Calculated results with some random noise added

formula & space group & system & method & remark & result \\
\hline
zinc-blende boron arsenide & F-43m & He interstitial migration, q=0 & approximate r2SCAN meta-GGA & - & migration barrier (in all three dimensions) 1.82 eV \\
bixbyite yttrium oxide & Ia-3 & He interstitial migration, q=0 & approximate r2SCAN meta-GGA & - & migration barrier (in all three dimensions) 0.14 eV \\
zircon-type hafnium silicate & I4₁/amd & Au interstitial migration, q=+1 & approximate HSE06 hybrid DFT & - & migration barrier (along [0 0 1]) 0.39 eV \\
In2O3 & Ia-3 & Br migration by the interstitial mechanism, bixbyite, charge -1 & approximate HSE06 hybrid DFT & In r2SCAN a form with the displaced host atom further from the guest, or the host further rearranged, lies up to 0.3 eV below the lowest compact form & migration barrier (in all three dimensions) 1.61 eV \\
rock-salt magnesium oxide & Fm-3m & Zr interstitial migration, q=+2, unpaired electrons: 2 & approximate r2SCAN meta-GGA & In r2SCAN a form with the displaced host atom further from the guest, or the host further rearranged, lies up to 0.6 eV below the lowest compact form; If the spin changes on the way, to 0 unpaired electrons, the barrier in r2SCAN could be as low as 0.55 eV; If the spin changes on the way, to 0 unpaired electrons, the barrier in HSE06 could be as low as 0.45 eV & migration barrier (in all three dimensions) 1.54 eV \\
orthorhombic disilicon dinitride oxide & Cmc2₁ & Mn interstitial migration, q=+2, unpaired electrons: 5 & approximate HSE06 hybrid DFT & - & migration barrier (along [0 0 1]) 0.46 eV \\
GeO2 & P3121 & Na migration by the interstitial mechanism, α-quartz, charge +1 & approximate HSE06 hybrid DFT & 1 of the search's elastic bands or relaxations gave no result, which could hide a lower path & migration barrier (along [0 0 1]) 0.13 eV \\
wurtzite zinc oxide & P6₃mc & C interstitial migration, q=+4 & approximate HSE06 hybrid DFT & - & migration barrier (within the (0 0 1) plane) 1.67 eV \\
wurtzite beryllium oxide & P6₃mc & Ge interstitial migration, q=0 & approximate HSE06 hybrid DFT & - & migration barrier (within the (0 0 1) plane) 0.67 eV \\
SnO & P4/nmm & K migration by the interstitial mechanism, tetragonal, charge +1 & approximate HSE06 hybrid DFT & - & migration barrier (within the (0 0 1) plane) 0.11 eV \\
rutile tin dioxide & P4₂/mnm & Fe interstitial migration, q=+2, unpaired electrons: 4 & approximate r2SCAN meta-GGA & In r2SCAN, at the highest saddle, a mostly filled level lies 0.29 eV above the host's conduction edge, so with that method's gap the defect may not hold this charge there & migration barrier (along [0 0 1]) 0.21 eV \\
zinc-blende aluminum arsenide & F-43m & Fe interstitial migration, q=0, unpaired electrons: 2 & approximate HSE06 hybrid DFT & - & migration barrier (in all three dimensions) 0.38 eV \\